Machine-learning estimates

Formula; Method; Remark; Formation energy relative to the pure elements [eV per atom]
Ti0.78B0.17Zr0.05 glass; ML-DFT (r2SCAN); a learned potential made the glass; -0.08
Hf0.61Al0.33Ta0.06O1.86 glass; ML-r2SCAN+rVV10; a learned potential made the glass; -3.54
silicon-boron-nitrogen-hydrogen glass (48 at.% Si, 17 at.% B, 10 at.% N and 25 at.% H, density 2.413 g/cm³); ML-r2SCAN+rVV10; a learned potential made the glass; 0.04
As0.43Se0.35Ge0.22 glass; ML-r2SCAN+rVV10; a learned potential made the glass; -0.03